# Learned estimates of DFT results for materials that may not exist (not first-principles results)

[ML-r2SCAN+rVV10] cubic ThN(111) grown on cubic SrMg(100), coincidence cell 4: contact potential difference Φ(ThN) − Φ(SrMg) = 0.50 eV
[ML-r2SCAN+rVV10] RbKSe3 (Cmc21): density ρ = 3.79 g/cm³
[ML-r2SCAN] LaRhGa3 (Cmcm): Im(ε) at 633 nm = 17.9
[ML-r2SCAN+rVV10] Cs5Tm5Si5Se8S12 (P212121), absolute temperature 300 K: lattice thermal conductivity at a grain size of 100 nm = 0.47 W/(m K)
[ML-r2SCAN+U] CeZr2F11 (Ibam): energy offset ΔE to the next same-spin valence band = 0.002 eV
[ML-r2SCAN] Hf6Al4CdAs6O34 (001) surface (P-1): energy of occupied surface states above the valence band maximum = 0.432 eV
[ML-r2SCAN] La3Rh8In (R3m): Debye temperature θD = 245 K
[ML-r2SCAN] Ba3LaCuS4 (Pc): net spin moment = 0.000 Bohr magnetons per atom
[ML-r2SCAN+rVV10] orthorhombic PtGeSe(010) grown on GaSe(0001) (P63/mmc): interface dipole Δ = 0.31 eV
[ML-r2SCAN] Cu3(PO4)2 (cupric phosphate) (P-1): energy offset ΔE to the next same-spin valence band = 0.085 eV
[ML-r2SCAN+rVV10 shifted to the HSE06 gap] C13H11Cl2P (P222): direct absorption onset at α = 10 μm⁻¹ = 4.70 eV
[ML-r2SCAN+U] SHfF6 (I4/mmm): predicted slope of the minimum direct gap vs. ln(V/V0) = 0.60 eV
[ML-r2SCAN+rVV10] Ra4ClF7 (10-17) surface (R3): energy of occupied surface states above the valence band maximum = 0.330 eV
[ML-r2SCAN+rVV10] Sr8Li5Ca3Al5Ni12 (P2/m): density ρ = 3.92 g/cm³
[ML-r2SCAN+rVV10] LiLuTe2 (R-3m): average volume per atom = 27.2 Å³/atom
[ML-r2SCAN] TiNb14Au (Cmmm): binding energy per atom relative to free atoms (SOC included) = 6.12 eV/atom
[ML-r2SCAN] Sr3Ca3Ag4Ir (Fmm2): elastic tensor component C66 = 19.1 GPa
[ML-r2SCAN] Sc2MoO6 (P21/c): Young's modulus = 176 GPa
[ML-r2SCAN shifted to the HSE06 gap with spin–orbit coupling] Cs2ThUS6 (Fm-3m): direct absorption onset at α = 1 μm⁻¹ = 1.44 eV
[ML-r2SCAN+rVV10] C4H8BF4NaO (P21/c): average volume per atom = 9.33 Å³/atom
[ML-r2SCAN] SrCaLuRuO6 (Pc): energy offset ΔE to the next same-spin valence band = 0.003 eV
[ML-HSE06] CdZnSe2 (P-4m2), Tb on Cd's site (remark: further charges may be stable; 4f levels left out): trap depth Ec − Et (+1/0) = 0.01 eV
[ML-HSE06] RbAsSe3 (P21): clamped-ion polarisability = 22.9 Å³ per formula unit
[ML-r2SCAN] PdCaSn (F-43m): interband imaginary permittivity ε″ at 1.5 eV = 7.8
[ML-r2SCAN+rVV10] SrAl2Te4 (I-4): largest phonon DOS gap = 85 cm⁻¹
[ML-r2SCAN+rVV10 shifted to the HSE06 gap] ordered Rb0.5K0.5Br (R-3m): 589 nm birefringence = 0.0019
[ML-r2SCAN+U shifted to the HSE06 gap] Ti3SiO6 (P21/m): direct absorption onset at α = 1 μm⁻¹ = 1.85 eV
[ML-r2SCAN] ScMgNi (P-62m): elastic tensor component C44 = 33.4 GPa
[ML-r2SCAN] AgHg2GaS4 (P1): polaronic binding energy of a conduction electron = 12 meV
[ML-r2SCAN] GaVO4 (gallium orthovanadate) (Pc), absolute temperature 300 K: lattice thermal conductivity at a grain size of 100 nm = 1.80 W/(m K)
[ML-r2SCAN] Cr3Rh4Zn (R-3m): λ_dip (reflectance) = 442 nm
[ML-r2SCAN] Ba12PuIn9Au3 (Pmmn): Im(ε) at 633 nm = 15.0